crystal	method	interfacial distance [Å]
CuAu (101) in contact with aluminium diboride-type MgB$_2$ (10$\bar{1}$1)	ML-r²SCAN+rVV10	1.86
Ta (110) in contact with ζ-Fe2N-type Mo$_2$C (110)	ML-r²SCAN+rVV10	1.73